Estimates, from a fitted model

Each compound, then its ML-estimated lattice constant a [Å]
I4/mmm ErNi2Sb2, 4.28
P32 B2AuO4F, 7.0
F-43m Dy4MgPt, 13.7
I-4m2 HfPbSi2O8, 6.8
F-43m AgCu4Rh, 5.53
Fd-3m KNbN2, 6.4
P-62m DyAlNi, 7.0
P-6 Ce2Ga3Cu9Ge7, 7.8
P63/mmc K2.25Na0.75HOs2O9, 7.2
R-3 CuH6C3N4S4, 10.5
R-3 BaCF3O3S, 6.5
F-43m La4PdCo, 11.6
P4/nmm Tm3Co29Si4O10, 7.1
P-62m Ce1.54PRh0.46, 6.7
P63/m La3SO6Cl3, 9.0
P63/mmc Zr2Nb3Ni0.2Co0.8, 6.4
Fd-3m CsMnCuO6, 8.9
F-43m InAs0.81Sb0.19, 6.09
Pm-3m SrRu3C, 4.24
Im-3 Cu3HIr4O12, 7.2
Pa-3 SrAs2, 7.9
P63/mcm Mg5Pb3, 7.7
I4/mmm N2Ir, 4.08
Pm-3m Lu3BeN, 4.27